Approximate values: calculated results with some random noise added.

Here the band offset shift (In0.5Ga0.5As − InP) for N replacing As or P at the interface of In0.5Ga0.5As grown on InP(001) (1.43×10¹⁴ per cm²) is given by approximate r²SCAN as 0.01 eV.
Turning to Fe replacing Ga or In at the interface of In0.5Ga0.5As grown on InP(001) (1.43×10¹⁴ per cm²), the approximate r²SCAN band offset shift (In0.5Ga0.5As − InP) amounts to about -0.1 eV.
In this work, the band offset shift (AlAs − GaAs) for Sc in place of Al or Ga at the interface of AlAs on GaAs(001) (1.56×10¹⁴ per cm²) at the approximate r²SCAN level is about 0.04 eV.
Question: For B replacing Al or Ga at the interface of Al0.5Ga0.5As grown on GaAs(001) (0.78×10¹⁴ per cm²), what is the band offset shift (Al0.5Ga0.5As − GaAs) in approximate r²SCAN? Answer: 0.0 eV.
The predicted shift in band alignment of Si0.5Ge0.5 with respect to silicon for interstitial O at the Si0.5Ge0.5/Si(001) interface (1.69×10¹⁴ per cm²) (remark: the alloy is an ordered stand-in), using approximate r²SCAN, is about 0.1 eV.
